Surrogate-model predictions

ML-estimated r²SCAN+rVV10 predicts that cubic NbN(100) grown on hexagonal ZrTe(10-11) has a separation work of 1.96 J/m^2.

ML-estimated r²SCAN+rVV10 predicts that tetragonal PrOCl(001) grown on orthorhombic KNbO3(010) has a separation work of 0.72 J/m^2.

ML-estimated r²SCAN+rVV10 predicts that cubic YPd3(111) grown on tetragonal Ba2TiSi2O8(100) (remark: this method failed a lab check: work of separation) has a separation work of 1.12 J/m^2.

ML-estimated r²SCAN+rVV10 gives Cd(0001) on Mg-ended KMgF3(001) (cubic perovskite structure) (remark: this method failed a lab check: a work of adhesion's change between two substrates) an ideal work of separation (W_sep) of 0.3 J/m^2.